Estimated by a model fitted to DFT

- ZB gallium arsenide, defect pair of a titanium-for-gallium substitution and an oxygen-for-arsenic substitution: estimated HSE06 complex binding energy (neutral pair from neutral constituents, positive if bound) 0.94 eV
- 4H-silicon carbide, defect pair of a ruthenium-for-carbon substitution and a germanium-for-silicon substitution: ML-HSE06 (remark: shallow levels aren't counted) (0/−) acceptor level above the valence band 2.64 eV
- monoclinic hafnium oxide, defect pair of a scandium-for-hafnium substitution and a boron-for-hafnium substitution: ML-predicted HSE06 complex binding energy (neutral pair from neutral constituents, positive if bound) 1.1 eV
- h-boron nitride (P63/mmc), defect pair of a lithium-for-boron substitution and a cadmium-for-boron substitution: ML-predicted HSE06 complex binding energy (Cd_B[0] + Li_B[+] ⇌ (Cd_B–Li_B)[+], positive if bound) 2.05 eV
- α-quartz silica, cadmium diffusing interstitially, q = 0: ML-r2SCAN migration barrier 0.17 eV
- bixbyite indium oxide, defect pair of an interstitial cobalt atom and indium on the oxygen site: ML-predicted HSE06 (remark: shallow levels aren't counted) (4+/2+) transition level above the valence band 1.2 eV
- zinc-blende ZnSe, molybdenum diffusing interstitially, q = 0: ML-estimated r2SCAN migration barrier 1 eV
- theta-alumina, defect pair of an interstitial copper atom and a zirconium-for-aluminum substitution: ML-HSE06 complex binding energy (neutral pair from neutral constituents, positive if bound) 1.97 eV
- monoclinic zirconia (P21/c), defect pair of a tungsten-for-zirconium substitution and a tantalum-for-zirconium substitution: ML-predicted HSE06 (remark: shallow levels aren't counted) (+/0) donor level above the valence band 4.51 eV
- diamond-cubic germanium (Fd-3m), defect pair of nitrogen at a substitutional site and silver at a substitutional site: surrogate HSE06 complex binding energy (neutral pair from neutral constituents, positive if bound) 1.76 eV
- hexagonal gallium nitride, defect pair of an interstitial chromium atom and an aluminum-for-gallium substitution: surrogate HSE06 complex binding energy (Al_Ga[0] + Cr_i[3+] ⇌ (Al_Ga–Cr_i)[3+], positive if bound) -0.01 eV
- beta-gallium oxide (C2/m), defect pair of a hafnium-for-gallium substitution and a silver-for-gallium substitution: ML-estimated HSE06 complex binding energy (Fermi level at the host's own trapped hole's level, positive if bound) -0.2 eV
- tetragonal strontium titanate, diffusion of oxygen-site arsenic via oxygen vacancies, q = +1: surrogate HSE06 migration barrier 1.46 eV
- ordered Hf0.5Zr0.5O2 (Pc), defect pair of a sodium-for-zirconium substitution and a lanthanum-for-hafnium substitution, ordered alloy structure: ML-predicted HSE06 (remark: shallow levels aren't counted) (+/0) donor level above the valence band 0.61 eV
- diamond cubic silicon, defect pair of palladium at a substitutional site and gallium at a substitutional site: ML-estimated HSE06 complex binding energy (neutral pair from neutral constituents, positive if bound) 1.16 eV
- beta-silicon nitride, defect pair of a tellurium-for-nitrogen substitution and a niobium-for-silicon substitution: surrogate HSE06 complex binding energy (Nb_Si[0] + Te_N[+] ⇌ (Nb_Si–Te_N)[+], positive if bound) 0.8 eV
- rhombohedral yttrium oxyfluoride, gold diffusing interstitially, q = +1: ML-estimated HSE06 migration barrier 1.27 eV
- 2H-molybdenum disulfide (P63/mmc), defect pair of an interstitial nickel atom and a fluorine-for-sulfur substitution: estimated HSE06 complex binding energy (neutral pair from neutral constituents, positive if bound) 0.49 eV
- 2H-WSe2 (P63/mmc), Ti on W's site next to interstitial H: ML-HSE06 complex binding energy (neutral pair from neutral constituents, positive if bound) 1.65 eV
- diamond (carbon), defect pair of an interstitial manganese atom and an interstitial lithium atom: estimated HSE06 complex binding energy (neutral pair from neutral constituents, positive if bound) 3.21 eV
- zinc-blende gallium phosphide, tantalum diffusing interstitially, q = +5: ML-estimated r2SCAN migration barrier 2.62 eV
- zirconium silicate (I41/amd), defect pair of an interstitial cobalt atom and a carbon-for-zirconium substitution: ML-predicted HSE06 complex binding energy (C_Zr[0] + Co_i[+] ⇌ (C_Zr–Co_i)[+], positive if bound) 1.92 eV
- tetragonal germanium dioxide, defect pair of interstitial oxygen and a strontium-for-germanium substitution: estimated HSE06 complex binding energy (Sr_Ge[+] + O_i[+] ⇌ (Sr_Ge–O_i)[2+], positive if bound) 1.41 eV
- garnet YAG, sulfur diffusing interstitially, q = 0: surrogate HSE06 migration barrier 0.92 eV
- zinc-blende aluminum arsenide, diffusion of arsenic-site nitrogen via arsenic vacancies, q = +1: estimated HSE06 migration barrier 2.72 eV
- wurtzite beryllium oxide, ruthenium diffusing interstitially, q = 0: estimated HSE06 migration barrier 0.99 eV
- IGZO (P2/m), defect pair of a zinc monovacancy and a sulfur-for-oxygen substitution, ordered alloy structure: surrogate HSE06 (remark: shallow levels aren't counted) (0/2−) transition level above the valence band 2.27 eV
- zinc-blende InP (F-43m), C on In's site next to interstitial Fe: ML-predicted HSE06 complex binding energy (Fermi energy at the conduction band edge, positive if bound) 1.08 eV
- zinc-blende SiGe (F-43m), Be on Ge's site next to Be on Si's site, an ordered alloy: ML-predicted HSE06 complex binding energy (Be_Ge[2−] + Be_Si[2−] + 3 h⁺ ⇌ (Be_Ge–Be_Si)[−], positive if bound) -0.61 eV